Within ML-r²SCAN+rVV10, H32C12INClO (P31c) is found to have an effective hole mass of 19.1 mₑ.
Within ML-r²SCAN, ordered CsHg₀.₇₅Zn₀.₂₅GaTe₃ (C2) is found to have an effective hole mass of 0.95 mₑ.
Within ML-r²SCAN+rVV10, GaRb₂GeCl₃F₄ (P1̄) is found to have an effective hole mass of 3.6 mₑ.
Bi₈AgIn₃Na₃K₅Cs₆ (P1̄) was studied in ML-r²SCAN+rVV10, where its effective hole mass equals 2.14 mₑ.
Within ML-r²SCAN+rVV10, C₁₃H₁₁F₂NO₂S (P1̄) is found to have an effective hole mass of 11.6 mₑ.
Within ML-r²SCAN+rVV10, Re₂EuI₆Br₄ (R3m) is found to have an effective hole mass of 14.4 mₑ.
Ga₂Ca₂Se₅ (Ima2) was studied in ML-r²SCAN, where its effective hole mass equals 0.75 mₑ.
K6La6Zr9Ag4O32 (P-1) was studied in ML-r²SCAN, where its effective hole mass equals 6.0 mₑ.
MgK₅TeH₅ (R3) was studied in ML-r²SCAN+rVV10, where its effective hole mass equals 6.1 mₑ.
Rb2GeW3O12 (Pna21) was studied in ML-r²SCAN, where its effective hole mass equals 5.1 mₑ.
Within ML-r²SCAN+rVV10, Sn₆H₁₈N₄O₇S₂ (P1̄) is found to have an effective hole mass of 3.09 mₑ.
BaOCNI (Pnma) was studied in ML-r²SCAN, where its effective hole mass equals 2.63 mₑ.